Surrogate-model predictions

P6/mmm TiB2(0001) on P21/c Co2Al9(101) | surrogate r2SCAN+rVV10 | work of separation: 4.52 J/m²
Cd(10-10)/ScAl<sub>3</sub>(110) stack | surrogate r2SCAN+rVV10 | work of separation: 1.9 J/m²
Ti<sub>2</sub>GaC(0001)/AlSb(100) stack | surrogate r2SCAN+rVV10 (remark: this method failed a lab check: work of separation) | work of separation: 2.9 J/m²
HfSi<sub>2</sub>(010)/Sr<sub>2</sub>Si(001) stack | surrogate r2SCAN+rVV10 (remark: this method failed a lab check: work of separation) | work of separation: 1.63 J/m²
InBr(010)/CaF<sub>2</sub>(111) stack | surrogate r2SCAN+rVV10 | work of separation: 0.26 J/m²
tungsten carbide-type MoC(10−11) with a Ca(111) overlayer | surrogate r2SCAN+rVV10 (remark: this method has passed no lab check, and failed one on pairs that react) | work of separation: 2.35 J/m²
Bi<sub>2</sub>O<sub>2</sub>S(021)/Pr<sub>2</sub>O<sub>2</sub>S(0001) stack | surrogate r2SCAN+rVV10 | work of separation: 0.69 J/m²
P63/mmc NiSb(10-11) on Pm-3m TiRu(111) | surrogate r2SCAN+rVV10 | work of separation: 3.77 J/m²
YSb(100)/Ag(110) stack | surrogate r2SCAN+rVV10 | work of separation: 1.29 J/m²
Pm-3m BaNbO3(100) on I4/mmm MoSi2(001) | surrogate r2SCAN+rVV10 | work of separation: 1.86 J/m²
RbSmS<sub>2</sub>(0001)/Na<sub>3</sub>As(0001) stack | surrogate r2SCAN+rVV10 | work of separation: 0.6 J/m²
CuAl(001)/RuAl(100) stack | surrogate r2SCAN+rVV10 | work of separation: 5.12 J/m²